Surrogate-model predictions (not first-principles results).

compound; symmetry; system; method; remark; result
monoclinic Sc3Ni2Si4; #12; -; ML-r²SCAN; probably metallic, and in good metals electrons carry most of the heat; minimum phonon thermal conductivity 1.38 W/m-K
tetragonal AgIn3P2Se2; #115; at a temperature of 300 K; ML-r²SCAN+rVV10; -; κL 1.59 W/m-K
calcite-type CaCO3(10−14) with an Au(001) overlayer; -; -; ML-r²SCAN+rVV10; this method failed a lab check; Young contact angle θY 127 °
monoclinic As2TeS2; #8; -; ML-r²SCAN; -; inverse volume compressibility 16 GPa
Cr4Rh3Ni; Pmmm; -; ML-r²SCAN; -; energy of the lowest-lying plasmon 10.3 eV
orthorhombic Ag5Ir; #59; -; ML-r²SCAN; -; RMS Fermi velocity 6.67 ×10⁵ m/s
monoclinic TiMnO4; #8; -; ML-r²SCAN+U and HSE06; -; largest squared thickness coupling factor 1.00 %
orthorhombic Ca9GaBr2N4F7; #19; -; ML-HSE06; -; predicted min. direct gap 3.63 eV
CsCdGeSbS5; P6422; -; ML-r²SCAN+rVV10 and r²SCAN; -; centre of the most intense infrared absorption band 321 cm^-1
orthorhombic Dy4FeSe3S3O; #62; -; ML-r²SCAN; -; cv at 298 K 0.261 kJ/(kg K)
SrLaPTe; R3m; at 300 K; ML-r²SCAN+rVV10; -; median lifetime of heat-carrying phonons 14.6 ps
trigonal Fr3(TeO3)At; #143; -; ML-r²SCAN; -; highest thickness-shear piezoelectric coupling K² 5.2 %
triclinic C12H19F3O3Si2; #2; -; ML-HSE06; -; predicted band gap with SOC 5.02 eV
I4/mmm In(101) on R3c BaB2O4(11-20); -; -; ML-r²SCAN+rVV10; -; interfacial dipole 1.67 eV
cubic In3AlAs4; #215; substitutional Mg impurity at the In site; ML-r²SCAN+rVV10 with HSE06 band edges; further charges may be stable; acceptor level (-/0) below Ec 1.00 eV
rhombohedral Mg3FeCr8S16; #148; -; ML-r²SCAN; -; m*_DOS (electrons) 4.3 m₀
tetragonal RhPd2Ga4; #139; -; ML-r²SCAN; -; T_vis of a 10 nm film 39.0 %
hexagonal Ti2Pt; #189; -; ML-r²SCAN; -; reflectance at the dip 44.8 %
(100) monoclinic Cu2MgZn4 surface; #12; -; ML-r²SCAN; -; direction-averaged surface stress (tensile positive) 1.41 N/m
monoclinic Sr2Si3O8; #12; -; ML-r²SCAN+SOC; -; spin-splitting coefficient αCB 0.0000 eV Å
monoclinic Ni8Ge2Mn; #12; -; ML-r²SCAN; -; Im ε_inter at ħω = 0.5 eV 88
Imm2 SrSi6N8(010) on C2221 BaNb2O6(021); -; -; ML-r²SCAN+rVV10 with HSE06 band edges; -; conduction band offset ΔEc (positive if lower in BaNb2O6) 2.24 eV
YBaFe2O6; P1; -; ML-HSE06; -; predicted min. direct gap 1.09 eV
triclinic ZnAl2Se3S; #1; at a temperature of 300 K; ML-r²SCAN; -; c-axis lattice thermal conductivity 11.5 W/m-K